Machine-learning estimates, not calculations

Compound; Symmetry; Case; Functional; Result
monoclinic HfO2; P21/c; complex of Y substituting for Hf and a V_Hf vacancy; ML-predicted HSE06; binding energy of the neutral pair 0.96 eV
4H-SiC; P63mc; vanadium (V, which isn't a vacancy) on Si's site next to interstitial Si; ML-HSE06; pairing energy (energy cost of separating the pair) for vanadium_Si′ + Si_i^{•} -> (vanadium_Si-Si_i)^{×} 2.31 eV